## MgAlSb (#216), (210) surface
an ML model of the study of adsorption in HSE06+D4 (starting from r2SCAN+rVV10's structures) results
CO adsorption energy (HSE06+D4): -0.68 eV

## TiMn<sub>3</sub> (#221), (111) surface
ML-RPBE results
E<sub>ad</sub> of H using RPBE: -0.69 eV

## Al<sub>4</sub>V<sub>8</sub>Cr<sub>3</sub>FeO<sub>32</sub> (#12), (110) surface
ML-RPBE results
E<sub>ads</sub> of CH<sub>3</sub> (RPBE): 0.47 eV

## LaNiS2 (P4/mmm), (100) surface
ML-RPBE results
E<sub>ad</sub> of O using RPBE: 0.37 eV

## HfTi<sub>2</sub>Nb<sub>3</sub> (#12), (51-1) surface
ML-DFT-r2SCAN results
ΔE_S* (r2SCAN): -3.76 eV

## ZrTi (#38), (100) surface
an ML model of the study of adsorption in HSE06 (starting from r2SCAN's structures) results
hybrid-DFT (HSE06) adsorption energy for *S: -3.88 eV

## Mn7In3 (P21/m), (10-2) surface
an ML model of the study of adsorption in HSE06 (starting from r2SCAN's structures) results
hybrid-DFT (HSE06) adsorption energy for *O: -1.17 eV

## Ti<sub>5</sub>ZnSn<sub>3</sub> (#193), (10-12) surface
ML-DFT-r2SCAN results
ΔE_H* (r2SCAN): -1.20 eV

## Ag<sub>8</sub>In (#139), (301) surface
ML-DFT-r2SCAN results
adsorption energy of NH<sub>3</sub> calculated with the r²SCAN functional: -0.44 eV

## BaRh<sub>2</sub>Al<sub>3</sub> (#191), (20-21) surface
an ML model of the study of adsorption in HSE06+D4 (starting from r2SCAN's structures) results
ΔE_S* (HSE06+D4): -2.57 eV

## CdPdO<sub>2</sub> (#166), (01-12) surface
an ML model of the study of adsorption in HSE06+D4 (starting from r2SCAN+rVV10's structures) results
ΔE_O* (HSE06+D4): 2.87 eV

## Pd<sub>3</sub>Ni (#131), (221) surface
ML-RPBE results
E<sub>ad</sub> of S using RPBE: -1.50 eV

## HfTi<sub>3</sub>C<sub>4</sub> (#221), (100) surface
ML-RPBE results
E<sub>ad</sub> of H using RPBE: -0.52 eV

## MgNi<sub>3</sub>Ge<sub>2</sub>O<sub>8</sub> (#12), (20-1) surface
ML-RPBE results
E<sub>ad</sub> of Cl using RPBE: -0.24 eV

## Ba<sub>16</sub>Fe<sub>2</sub>Cu<sub>2</sub>AgPt (#12), (10-1) surface
ML-RPBE results
E<sub>ads</sub> of NH<sub>2</sub> (RPBE): -0.81 eV

## Sc3Ga3Al2 (Cmcm), (010) surface
ML-RPBE results
E<sub>ad</sub> of S using RPBE: -1.97 eV

## CuCr<sub>5</sub>S<sub>8</sub> (#160), (0001) surface
ML-RPBE results
E<sub>ads</sub> of OH (RPBE): 0.22 eV

## Sr<sub>2</sub>Ge<sub>2</sub>Si (#92), (101) surface
ML-RPBE results
E<sub>ad</sub> of H using RPBE: -0.39 eV

## SrAcIn2 (Fm-3m), (111) surface
ML-DFT-r2SCAN results
ΔE_H* (r2SCAN): -0.47 eV

## Ba<sub>3</sub>Cu<sub>4</sub>Pd<sub>10</sub>Pt<sub>4</sub> (#47), (112) surface
an ML model of the study of adsorption in HSE06 (starting from r2SCAN's structures) results
energy of adsorption of OH from the Heyd–Scuseria–Ernzerhof (HSE06) functional: -0.31 eV

## V<sub>3</sub>O<sub>4</sub> (#176), (11-20) surface
an ML model of the study of adsorption in HSE06 (starting from r2SCAN's structures) results
hybrid-DFT (HSE06) adsorption energy for *Cl: -1.86 eV

## Y<sub>4</sub>Sc<sub>4</sub>RuRhSe<sub>6</sub> (#217), (100) surface
ML-RPBE results
E<sub>ads</sub> of CO (RPBE): -1.58 eV

## ZrRh<sub>3</sub>Si<sub>2</sub> (#12), (11-3) surface
an ML model of the study of adsorption in HSE06+D4 (starting from r2SCAN+rVV10's structures) results
ΔE_S* (HSE06+D4): -2.36 eV

## Sc<sub>4</sub>In<sub>2</sub>O<sub>9</sub> (#165), (01-12) surface
ML-RPBE results
E<sub>ad</sub> of H using RPBE: 0.38 eV